props['Pb$_{2.5}$Rh$_{0.5}$']['ML-estimated electrical resistivity'] = '35.6 μΩ cm'
The ML-estimated room-temperature resistivity of Ni$_2$LaB$_2$ (room temperature) is 20 μΩ cm.